Predictions of a model fitted to DFT for possibly hypothetical materials (not calculations)

Within an ML model of a dielectric-dependent hybrid + spin-orbit coupling, a SrHf$_{0.5}$Ti$_{0.5}$O$_{3}$/Ba$_{0.5}$Sr$_{0.5}$GeO$_{3}$ heterostructure (substrate: Ba$_{0.5}$Sr$_{0.5}$TiO$_{3}$(001)) (remark: this method failed a lab check) is found to have a conduction band lineup (Ba$_{0.5}$Sr$_{0.5}$GeO$_{3}$ measured from SrHf$_{0.5}$Ti$_{0.5}$O$_{3}$) of -2.78 eV.

A lithium atom occupying a strontium lattice site in Au$_{2}$SrS$_{2}$ in I4$_{1}$/amd, #141 was studied in ML-r2SCAN+rVV10 with HSE06 band edges (remark: further charges may be stable), where its transition level ε(0/-1) measured from the VBM equals 0.08 eV.

The (100) surface of Bi2Sn2O7 in P41212 was studied in ML-r²SCAN, where its ionization potential (IP) equals 6.16 eV.

Within ML-r²SCAN, CoCrBaP$_{2}$(001) surface in I$\bar{4}$m2, #119 is found to have an electron work function of 1.41 eV.

Within ML-DD-RSH-CAM with spin-orbit coupling, Cd3Ag5BP4S15 in Cc is found to have an estimated E$_{g}$ of 3.36 eV.

Within ML-HSE, Sr on Ag's site in AgCd2GaS4 in I-42m (remark: further charges may be stable) is found to have a transition level ε(+1/0) measured from the VBM of 2.10 eV.

Li$_{3}$Se$_{4}$ in C2, #5 was studied in ML-r2SCAN+rVV10, where its bulk modulus B$_{0}$ equals 27.2 GPa.

Pd(111) on Li3PO4(110) (lithiophosphate structure) was studied in ML-r2SCAN+rVV10 (remark: this method failed a lab check), where its W$_{sep}$ equals 0.66 J/m².

K$_{3}$Al$_{2}$P$_{3}$O$_{12}$(100) surface in Pna2$_{1}$, #33 was studied in ML-r²SCAN, where its ionization potential (IP) equals 5.67 eV.

iron-tantalum-silicon-boron metallic glass (55 at.% Fe, 16 at.% Ta, 20 at.% Si and 9 at.% B) was studied in ML-r²SCAN (remark: a learned potential made the glass), where its formation energy per atom equals -0.08 eV per atom.

Within ML-r²SCAN, W$_{2}$Ge(101) surface in I4/mmm, #139 is found to have an electron work function of 4.58 eV.

Within ML-r²SCAN, the Cu–Pr antisite pair in PrCuGa$_{2}$ in No. 65 (charge: 0) is found to have a formation energy of a close antisite pair of 3.47 eV.

YCo$_{2}$ on a ZnO(10$\bar{1}$0) substrate was studied in ML-r²SCAN, where its interfacial energy equals -2.85 J/m².

Within ML-r2SCAN+rVV10 with HSE06 band edges, Mo(110) on GaN(10−10) (wurtzite structure) is found to have an n-type Schottky barrier height of 1.13 eV.

Ag4CdP12 in Pbcn was studied in ML-r²SCAN, where its r2SCAN electronic dielectric constant equals 11.4.

a GaN/CdZnO (Cd content 25%) heterostructure (substrate: ZnO(10$\bar{1}$0)) was studied in ML-HSE06 + spin-orbit coupling (remark: this method failed a lab check), where its conduction band lineup (Cd$_{0.25}$Zn$_{0.75}$O measured from GaN) equals -0.79 eV.